Surrogate-model predictions

| crystal | space group | system | functional | remark | result |
|---|---|---|---|---|---|
| diamond cubic Si | Fd-3m | Sb on Si's site next to interstitial Cr | surrogate hybrid DFT (HSE06) | shallow levels aren't counted | transition level ε(+2/+1) measured from the VBM 0.7 eV |
| β-Si3N4 | P63/m | Ti on Si's site next to interstitial Mn | estimated hybrid DFT (HSE06) | shallow levels aren't counted | transition level ε(+2/+1) measured from the VBM 1.41 eV |
| cubic Sc2O3 | Ia-3 | hydrogen–zinc complex (H_i–Zn_Sc) | surrogate hybrid DFT (HSE06) | shallow levels aren't counted | transition level ε(+2/+1) measured from the VBM 0.41 eV |
| rock-salt MgO | - | vacancy–phosphorus complex (Vac_Mg–P_Mg) | ML-predicted hybrid DFT (HSE06) | shallow levels aren't counted | transition level ε(+2/+1) measured from the VBM 0.22 eV |
| monoclinic ZnGaInO4 | P2/m | aluminum–silver complex (Al_Zn–Ag_In), chemically ordered alloy | ML-predicted hybrid DFT (HSE06) | shallow levels aren't counted | transition level ε(+2/+1) measured from the VBM 0.04 eV |
| rutile GeO2 | - | indium–gallium complex (In_Ge–Ga_Ge) | estimated hybrid DFT (HSE06) | shallow levels aren't counted | transition level ε(0/−1) measured from the VBM 0.63 eV |
| hexagonal La2O3 | P-3m1 | silicon–carbon complex (Si_La–C_O) | ML-estimated hybrid DFT (HSE06) | shallow levels aren't counted | transition level ε(−1/−3) measured from the VBM 4.96 eV |
| monoclinic ZrO2 | P21/c | phosphorus–niobium complex (P_O–Nb_Zr) | ML-predicted hybrid DFT (HSE06) | shallow levels aren't counted | transition level ε(0/−1) measured from the VBM 4.13 eV |